Surrogate-model predictions

Cmmm Nb5B6(010) on P6/mmm TiB2(10-11)
functional: ML-predicted r2SCAN+rVV10
work of separation: 4.25 J/m²

MoO₂ (101̄) [P2₁/c] on Zr₃O (0001) [R3̄c]
functional: ML-predicted r2SCAN+rVV10
work of separation: 4.02 J/m²

Co₂FeSi (111) [Fm3̄m] on PbI₂ (0001) [P6₃mc] [4H polytype]
functional: ML-predicted r2SCAN+rVV10
remark: this method failed a lab check: work of separation
work of separation: 0.95 J/m²

Si (100) [Fd3̄m] on Ba₂PbO₄ (001) [I4/mmm]
functional: ML-predicted r2SCAN+rVV10
work of separation: 2.41 J/m²

Pd₂Ge (101̄0) [P6̄2m] on BaHCl (001) [P4/nmm]
functional: ML-predicted r2SCAN+rVV10
remark: this method failed a lab check: work of separation
work of separation: 0.6 J/m²

NbAs (001) [I4₁md] on Bi₂MgO₆ (100) [P4₂/mnm]
functional: ML-predicted r2SCAN+rVV10
remark: this method failed a lab check: work of separation
work of separation: 5.45 J/m²

Mo₂N (001) [I4₁/amd] on Zr₃Al₃C₅ (0001) [P6₃/mmc]
functional: ML-predicted r2SCAN+rVV10
work of separation: 2.78 J/m²

Ta₂N (101̄0) [P3̄1m] on Sb (0001) [R3̄m]
functional: ML-predicted r2SCAN+rVV10
work of separation: 1.82 J/m²

Ta₃N₅ (110) [Cmcm] on SrCu₂O₂ (100) [I4₁/amd]
functional: ML-predicted r2SCAN+rVV10
work of separation: 1.53 J/m²

Pd (100) [Fm3̄m] on Ta₂C (011̄1) [P3̄m1]
functional: ML-predicted r2SCAN+rVV10
work of separation: 4.35 J/m²

TiSb₂ (101) [I4/mcm] on ScAl₃ (110) [Pm3̄m]
functional: ML-predicted r2SCAN+rVV10
work of separation: 2.04 J/m²

P-3m1 TiTe2(0001) on Ccce AuSn4(010)
functional: ML-predicted r2SCAN+rVV10
work of separation: 0.43 J/m²

Mo₃Ge (100) [Pm3̄n] on ZnGa₂Se₄ (100) [I4̄]
functional: ML-predicted r2SCAN+rVV10
remark: this method failed a lab check: work of separation
work of separation: 2.05 J/m²

AlB₂ (101̄2) [P6/mmm] on In₄Sn₃O₁₂ (011̄) [P1̄]
functional: ML-predicted r2SCAN+rVV10
remark: this method failed a lab check: work of separation
work of separation: 2.09 J/m²

PrCd (100) [Pm3̄m] on Ca₃SnO (110) [Pm3̄m]
functional: ML-predicted r2SCAN+rVV10
remark: this method failed a lab check: work of separation
work of separation: 1.32 J/m²

Ba₂Nb₅O₉ (001) [P4/mmm] on AlAs (100) [F4̄3m]
functional: ML-predicted r2SCAN+rVV10
remark: this method failed a lab check: work of separation
work of separation: 1.73 J/m²